Machine-learning estimates, not calculations

ZnS, interstitial Zr atoms carrying total charge 0, zinc-blende; ML-r2SCAN; diffusion barrier: 1.26 eV
C (Fd-3m), oxygen migration by the vacancy mechanism, diamond-cubic, on C's site, paired with a vacancy of C, charge 0; estimated HSE06; hopping barrier for long-range diffusion: 6.43 eV
ZnO (P63mc), interstitial Se atoms [+4], wurtzite; surrogate r2SCAN; migration barrier: 1.44 eV
orthorhombic Si2N2O, Sn_int carrying total charge +4; surrogate HSE06; migration barrier: 1.52 eV
Al2O3 (C2/m), Te in interstitial configuration with charge -2, θ-phase; estimated r2SCAN; migration energy: 1.19 eV
HfSiO4, +1 state of interstitially diffusing Ni, zircon-type; ML-estimated HSE06; activation energy for migration: 0.44 eV
YF3 (Pnma), Sn migration by the interstitial mechanism, orthorhombic, charge +4; estimated r2SCAN; diffusion barrier: 2.18 eV
CdTe, Cr(i)(0), zinc-blende; ML-estimated r2SCAN; migration barrier: 0.49 eV
ZnTe (F-43m), mobile interstitial Cr in charge state +1, zinc-blende; estimated r2SCAN; migration barrier: 0.59 eV
zinc-blende GaAs, Si(i) with charge +4; ML-r2SCAN; migration energy: 1.66 eV
SiC (P63mc), +1 state of Fe on interstitial sites, 4H; surrogate HSE06; migration enthalpy: 2.27 eV
GaP (F-43m), As on P moving with a neighbouring V_P [+1], zinc-blende; estimated HSE06; hopping barrier for long-range diffusion: 2.83 eV
In2O3, Ru interstitial [+3], bixbyite; estimated r2SCAN; kinetic barrier to long-range diffusion: 1.72 eV
GaN (P63mc), I migration by the interstitial mechanism, wurtzite, charge -1; ML-estimated r2SCAN; migration barrier: 1.3 eV
GeO2 (P3121), W migration by the interstitial mechanism, α-quartz, charge +6; ML-HSE06; migration energy: 1.54 eV
Cu2O, Pd interstitial, q = +3, cuprite; ML-r2SCAN; migration barrier: 0.82 eV